Machine-learning estimates, not calculations

| formula | theory | remark | work of separation [J/m²] |
|---|---|---|---|
| Fd-3m HfW2 (110)/F-43m GaP (110) | ML-r2SCAN+rVV10 | this method failed a lab check: work of separation | 3.66 |
| Al(001) on YAlO3(010) (orthorhombic perovskite structure) | ML-r2SCAN+rVV10 | this method failed a lab check: a work of adhesion's change between two substrates | 2.3 |
| Fm-3m ScSb (100)/Im-3m Cr (100) | ML-r2SCAN+rVV10 | - | 2.53 |
| Imm2 Cu2GeTe3 (010)/Fm-3m BaF2 (111) | ML-r2SCAN+rVV10 | this method failed a lab check: work of separation | 0.25 |
| P6/mmm BaAg5 (0001)/P6322 BaAl2O4 (0001) | ML-r2SCAN+rVV10 | this method failed a lab check: work of separation | 1.28 |
| Pm-3m Fe4N(100) on R-3 MgPdF6(11-20) | ML-r2SCAN+rVV10 | this method failed a lab check: work of separation | 4.02 |
| Rh (111)/VC (001) (rock salt type) interface | ML-r2SCAN+rVV10 | this method has passed no lab check, and failed one on pairs that react | 3.5 |
| P63/mmc Ru (0001)/P4/mmm CuAu (101) | ML-r2SCAN+rVV10 | - | 3.52 |
| P-3m1 Ti2O(10-10) on Pna21 BeSiN2(010) | ML-r2SCAN+rVV10 | this method failed a lab check: work of separation | 3.35 |
| Pnnm CuSe2 (101)/Pm-3m NbIr3 (100) | ML-r2SCAN+rVV10 | - | 3.38 |
| Cc Cu2SiS3 (010)/P42/nmc HfO2 (100) | ML-r2SCAN+rVV10 | - | 1.64 |
| Fm-3m Cs2TeBr6 (100)/I-4 ZnAl2Se4 (100) | ML-r2SCAN+rVV10 | - | 0.14 |
| Cmcm Hf3AlN(021) on P63/mmc AlTi4N3(0001) | ML-r2SCAN+rVV10 | - | 4.1 |
| Pm-3n V3Sn(100) on P63/mmc Ti3Al(0001) | ML-r2SCAN+rVV10 | - | 3.76 |
| P63/mmc Hf (10-10)/C2/m Ni3Sn4 (20-1) | ML-r2SCAN+rVV10 | - | 3.3 |
| Fm-3m Al (110)/P63/mmc Ta2GaC (0001) | ML-r2SCAN+rVV10 | - | 3.88 |